Surrogate-model predictions

We ran surrogate HSE06 on the P_Si-Fe_i pair in 4H-SiC (remark: shallow levels aren't counted) and found that its ε(+1/0) measured down from the conduction band edge is 0.06 eV.